Estimates, from a fitted model

Each compound, then its ML-estimated energy gap [eV]
Ga8S3.2Te11.8, 1.3
InSnTe3, 0.75
PdHg3Li2I12, 1.7
YbSr2SbO6, 3.5
Mo3LiScS8, 0.9
La2GeAgSe5, 1.6
ZnIn2S3.69Te0.31, 2.4
KYZnS3, 3.3
H4Fe3C4Cl4O4, 3.2
Cs2AgBiCl2Br4, 2.4
In2KSbS6, 2.2
calcium arsenide, 1.6
AlInSb2, 1.1
Zn0.8Ca0.2O, 3.5
InO6SbCa2, 4.0
Ba2PBrO4, 5.9